formula  space group  system  method  remark  result
C₈In₂₀AuClAs₄O₂  No. 15  -  ML-r2SCAN+rVV10  -  enthalpy of formation -0.16 eV per atom
SiCO4  C2  (10-1) surface  ML-r²SCAN  -  ionization energy 8.16 eV
La₂NTe  No. 129  -  ML-r2SCAN+rVV10  -  B0 68 GPa
Al₂Sr₃As₄  No. 15  Tm on the Sr site  ML-HSE  further charges may be stable; 4f levels left out  (+1/0) thermodynamic transition level above the valence band edge 1.66 eV
CuBS2  Cc  (101) surface  ML-r2SCAN+rVV10  -  surface energy γ 0.47 J m-2
InAg₂F₅  No. 63  -  ML-r²SCAN  -  hole effective mass mp* 5.0 mₑ
Zn₂SrAs₂  No. 164  at 300 K  ML-r2SCAN+rVV10  -  lattice thermal conductivity without isotope scattering 5.6 W/(m·K)
bcc W (110) on Bi₂Al₄O₉ (010)  -  -  ML-r2SCAN+rVV10 with HSE06 band edges  this method failed a lab check  barrier height ΦBn 1.04 eV
Co₂LaF₇  No. 19  -  ML-r2SCAN+U  -  hole effective mass mp* 36 mₑ
amorphous La43Sr36Ge21 oxide  -  -  ML-HSE  a learned potential made the glass  predicted Eg (with band tails) 4.59 eV
Al(001) on Si-ended La2SiO5(010) (X1 oxyorthosilicate structure)  -  -  ML-r2SCAN+rVV10 with HSE06 band edges  -  barrier height ΦBn 1.65 eV
CuLaBN  No. 129  (001) face  ML-r²SCAN  -  E_vac − EF 2.06 eV
SnNi₃Ge  No. 62  (001) face  ML-BEEF-vdW, on RPBE's structures  -  BEEF-vdW hydrogen adsorption energy E_ads -0.46 eV
Rb5SrNdBr6Cl4  Pm  (010) surface  ML-r2SCAN+rVV10  -  surface energy γ 0.27 J m-2
LiMnBrF6  C2/c  -  ML-HSE  -  predicted band gap 2.44 eV
Si2Te3I2  Amm2  -  ML-r²SCAN  -  electron effective mass m* 0.56 mₑ